Machine-learning estimates for materials that may not exist (not first-principles results)

ML-r2SCAN predicts that the Y-Ir-Ga compound YIr₃Ga₄ in P4/mmm has an interband ε2 at 1 eV of 32.0.
ML-r2SCAN gives Ti₂Ga₂PdPt₃Rh₂ in C2/m an interband ε2 at 1 eV of 32.7.
ML-r2SCAN predicts that the Sc-Pd-Ga compound Sc₃Pd₂Ga in P4/mmm has an interband ε2 at 1 eV of 23.5.
ML-r2SCAN gives BaPdMgSn2 in I-4m2 an interband ε2 at 1 eV of 14.5.